compound	space group	system	method	remark	result
Zn2Ge2AsP3	C2	temperature: 300 K	ML-DFT-r2SCAN	-	isotope-pure lattice thermal conductivity (LTC) 30.6 W/mK
Fe2Co2GaAl	Pmc21	-	ML-DFT-r2SCAN	-	predicted band-gap energy 0.00 eV
amorphous Hf0.77Si0.16La0.07O1.96	-	-	ML-r²SCAN with HSE06's shift	a learned potential made the glass; this method failed a lab check	predicted Tauc-plot optical bandgap 5.66 eV
amorphous In0.77Mg0.12Sn0.11O1.5	-	-	ML-r²SCAN+rVV10	a learned potential made the glass	modulus of elasticity in tension 113 GPa